Surrogate-model predictions

formula & system & method & binding energy (positive if they attract) (Mo_C(+2) + Ti_Si(0) → Mo_C–Ti_Si(+2)) [eV] \\
\hline
4H-SiC & Mo_C-Ti_Si pair & ML-HSE06 & 0.79 \\